| formula | space group | system | theory | remark | transition level above valence band (+1/0) [eV] |
|---|---|---|---|---|---|
| BiScSe3 | R3m | Zr on Sc's site | ML-r2SCAN+rVV10 with HSE06 band edges | further charges may be stable | 1.34 |
| ordered Mg0.8Zn0.2O | C2/m | substitutional Al impurity at the Mg site | ML-HSE06 | further charges may be stable | 5.47 |
| praseodymium tantalum oxide PrTaO4 | Pnc2 | substitutional Tm impurity at the Pr site | ML-DD-RSH-CAM | further charges may be stable; 4f levels left out | 1.40 |
| FeTe2 | Pnnm | Br on Te's site | ML-HSE06 | further charges may be stable | 0.31 |
| B7AlSb8 | F-43m | Sb self-interstitial | ML-r2SCAN+rVV10 with HSE06 band edges | further charges may be stable | 0.34 |
| HgGa4As8Se5 | P6_3cm | substitutional Ge impurity at the Ga site | ML-r2SCAN with HSE06 band edges | further charges may be stable | 1.07 |
| BN | F-43m | O on N's site | ML-DD-RSH-CAM | further charges may be stable | 6.23 |
| gallium aluminum oxide GaAlO3 | C2/m | substitutional Mn impurity at the Ga site | ML-r2SCAN with HSE06 band edges | further charges may be stable | 2.21 |